ML-r2SCAN gives Ta$_{13}$O$_{33}$ in No. 59 a m$_{h}$* of 5 m_0.
ML-r²SCAN+U predicts that Ag4CrSr3O12 in P1 has a m$_{h}$* of 6 m_0.
ML-r²SCAN+rVV10 gives V3Te2H9C8O2 in Cmc21 a m$_{h}$* of 4 m_0.
ML-r²SCAN+rVV10 predicts that H6C4Br9N2O3 in I4/mmm has a m$_{h}$* of 2.9 m_0.
ML-r2SCAN gives ZrMg$_{2}$La$_{6}$Sr$_{2}$O$_{15}$ in No. 140 a m$_{h}$* of 2.0 m_0.
ML-r²SCAN+rVV10 predicts that Ti$_{2}$K$_{6}$OSe$_{6}$ in No. 14 has a m$_{h}$* of 8 m_0.
ML-r²SCAN+rVV10 gives InKNa$_{2}$Cl$_{6}$ in No. 225 a m$_{h}$* of 4 m_0.
ML-r²SCAN+rVV10 gives C17H9Br2NO3Pb in P-1 a m$_{h}$* of 5 m_0.
ML-r²SCAN+rVV10 gives C$_{6}$H$_{5}$N$_{3}$O$_{2}$ in No. 19 a m$_{h}$* of 8 m_0.
ML-r²SCAN+U gives FeScW2O8 in P-1 a m$_{h}$* of 10 m_0.
ML-r2SCAN gives PdRuTi$_{2}$Sb$_{2}$ in No. 2 a m$_{h}$* of 1.4 m_0.
ML-r²SCAN+rVV10 predicts that TaGd$_{2}$LaI$_{3}$O$_{14}$ in No. 8 has a m$_{h}$* of 7 m_0.